Predictions of a model fitted to DFT for materials that may not exist (not first-principles results)

Compound  Space group  Case  Functional  Remark  Result
monoclinic K2Re3Se6  C2/c, #15  -  ML-r2SCAN  -  formation energy -0.79 eV/atom
K2SrThTe4  P2/m  at 300 K  ML-r2SCAN+rVV10  -  monoisotopic lattice thermal conductivity 1.97 W/m-K
orthorhombic Sr2UO4  Pbam, #55  (101)-oriented surface  ML-r2SCAN+U  -  ionisation energy 2.10 eV
tetragonal CaVRh2  P4/mmm, #123  -  ML-r2SCAN  -  plasma frequency 3.59 eV
Ba0.5Sr0.5Hf0.5Ti0.5O3–SrZrO3 heterointerface on La0.5Y0.5Sc0.5Lu0.5O3(001)  -  -  an ML model of a dielectric-dependent hybrid with spin–orbit coupling  this method failed a lab check  conduction-band offset (second layer minus the first layer) 1.15 eV
amorphous Si53W21In15Zr11 oxide  -  -  ML-r2SCAN+rVV10  a learned potential made the glass  Young's modulus 56 GPa
KGaH2  Cmcm  -  ML-r2SCAN  -  static εr 8.7
tetragonal Li2TlPSe4  I-42m, #121  -  ML-r2SCAN+rVV10  -  CBM effective mass 0.49 m_0
triclinic Ta2VTcNi3O14  P-1, #2  -  ML-r2SCAN+U  -  modulus of rigidity 60 GPa
trigonal Ba3NiRuSbO9  P-3m1, #164  (10-10)-oriented surface  an ML model of the study of adsorption in HSE06+D4 (starting from r2SCAN's structures)  -  energy of adsorption of NH3 from the D4-corrected HSE06 hybrid functional -1.03 eV
orthorhombic Rh2FeC4  Ibam, #72  (001)-oriented surface  ML-RPBE  -  DFT (RPBE) adsorption energy for H* -0.12 eV
triclinic Sb2S6O21  P-1, #2  -  ML-r2SCAN+rVV10  -  hole effective mass 10.1 m_0
La(111) in contact with MgF2(100) (rutile type)  -  -  ML-r2SCAN+rVV10 with HSE06 band edges  -  Ec − EF at the interface 1.72 eV
CoSi2(111)/PtCoO2(0001)  -  -  ML-r2SCAN+rVV10  this method failed a lab check  interfacial work of separation 5.88 J/m2
orthorhombic Au2GeAs  Pmn2_1, #31  -  ML-r2SCAN  -  predicted band gap 0.00 eV
melt-quenched amorphous 30.6La2O3–29.7Al2O3–19.8Y2O3–19.8MgO (mol%)  -  -  ML-r2SCAN+rVV10  a learned potential made the glass  Young's modulus 99 GPa
Ag3PO4(110)/YScO3(110) interface  -  -  ML-r2SCAN+rVV10 with HSE06 band edges  -  valence-band offset (film minus the substrate) 0.09 eV
stack of two Zn2In2S5 monolayers  -  -  ML-r2SCAN+rVV10  this method failed a lab check  work of adhesion 0.521 J/m2
melt-quenched amorphous 37.4ZrO2–33.5HfO2–14.8Y2O3–14.2Al2O3 (mol%)  -  -  ML-r2SCAN+rVV10  a learned potential made the glass  Young's modulus 137 GPa
Cu(001) in contact with ThO2(111) (fluorite type)  -  -  ML-r2SCAN+rVV10 with HSE06 band edges  -  Ec − EF at the interface 2.36 eV
F-43m CdTe(111)B on P6322 BaAl2O4(0001)  -  -  ML-r2SCAN+rVV10  this method failed a lab check  interfacial work of separation 0.94 J/m2
cubic strontium dinitrate  Pa-3, #205  substitutional Cl on the O site (Cl_{O})  ML-r2SCAN with HSE06 band edges  further charges may be stable  acceptor ionization energy (0/−) 3.17 eV
Zr dissolved in Ag at 600 K  -  -  ML-r2SCAN  -  free energy of solute segregation to grain boundaries -0.14 eV
orthorhombic Hf6NbIr5  Cmmm, #65  -  ML-r2SCAN  -  plasma frequency 4.25 eV
LaNi2PtB  Imma  -  ML-r2SCAN  -  formation energy -0.61 eV/atom
monoclinic MgIn2F6  C2/c, #15  (001)-oriented surface, from the bulk band edges  ML-r2SCAN  -  ionisation energy 6.88 eV
InGaSb2(100) [zincblende (110)]/zinc-blende CaTe(110) interface  -  -  ML-r2SCAN+rVV10 with HSE06 band edges  -  valence-band offset (film minus the substrate) 1.67 eV
MgPd2Bi  Fm-3m  Pd and Mg on each other's sites, charge: 0  ML-r2SCAN  -  E_f (close antisite pair) 1.10 eV
orthorhombic Ba2SrNp2UBr18  Pmm2, #25  -  ML-r2SCAN+rVV10  -  predicted band gap 0.86 eV
orthorhombic Ti5B3P7Pd12Pt12  Imm2, #44  neutral vacancy on the Pd sublattice (V_{Pd}), Pd-rich regime  ML-r2SCAN  -  defect formation energy 0.74 eV
trigonal CeIrSn  P-3m1, #164  -  ML-r2SCAN+rVV10  -  formation energy -0.79 eV/atom
C22H20Br2N4O6S2  P-1  interstitial O, in the growth that favours it most  ML-r2SCAN with HSE06 band edges  further charges may be stable  midgap formation energy 1.66 eV